Rough figures, taken from calculations and perturbed at random.

Estimated metastable (-3/-4) charge transition level above the VBM for an O–O defect pair (O_i–O_i) in monoclinic hafnium dioxide (remark: O_i–O_i(-4) may not be converged) (approximate HSE06): 2.40 eV.
The approximate PBE0 result for the metastable (-2/-3) charge transition level above the VBM of a vacant Sn site (Vac_Sn) in tetragonal rutile tin(IV) oxide (remark: v_Sn can rearrange into a lower defect) is about 2.2 eV.
At the approximate HSE06 level, the metastable (0/-1) charge transition level above the VBM for P on Te's site next to a vacancy of Te in zinc-blende CdTe (F-43m) (remark: the host may rearrange around P_Te–v_Te(-1)) is 0.80 eV.
The metastable (+1/0) charge transition level above the VBM obtained with approximate HSE06 for interstitial H (H_i) in α-beryllium monoxide is about 6.7 eV.
Result for Si on Al's site next to Zr on Al's site in α-Al2O3 (R-3c), approximate PBE0 level, metastable (-1/-2) charge transition level above the VBM: 7.6 eV.
Applied to a vacancy–Mg defect pair (Vac_La–Mg_Al) in rhombohedral perovskite lanthanum aluminum oxide, approximate HSE06 gives the metastable (-2/-3) charge transition level above the VBM as about 1.12 eV.
The approximate HSE06 result for the metastable (0/-1) charge transition level above the VBM of an O–N defect pair (O_i–N_C) in 4H-carborundum (P6_3mc, No. 186) is about 0.95 eV.
With exchange and correlation described by approximate PBE0, the metastable (-1/-2) charge transition level above the VBM for an O–Ge defect pair (O_i–Ge_Al) in alpha-aluminium oxide is about 6.64 eV.
If approximate HSE06 is used for a H–vacancy defect pair (H_i–Vac_N) in hexagonal boron nitride, the resulting metastable (+2/+1) charge transition level above the VBM is 1.56 eV.
Checked the approximate HSE06 metastable (+5/+4) charge transition level above the VBM for a N–Ge defect pair (N_O–Ge_In) in c-indium sesquioxide (remark: the host may rearrange around Ge_In–N_O(+5); Ge_In–N_O(+5) may not be converged) and got 0.71 eV.
At the approximate HSE06 level, the metastable (+1/0) charge transition level above the VBM for a F–F defect pair (F_O–F_O) in hafnium zirconate (Pc, No. 7, modeled as an ordered alloy) is about 5.22 eV.
The value we adopt for the approximate HSE06 metastable (+2/+1) charge transition level above the VBM of a H–Se defect pair (H_i–Se_As) in gallium monoarsenide is 0.85 eV.
We report the approximate HSE06 metastable (+1/0) charge transition level above the VBM for Y on Al's site next to interstitial H in wurtzite AlN (P63mc) as 5.24 eV.
The metastable (+1/0) charge transition level above the VBM that approximate HSE06 assigns to an Al–Al defect pair (Al_Zn–Al_Zn) in zinc telluride is about 1.2 eV.
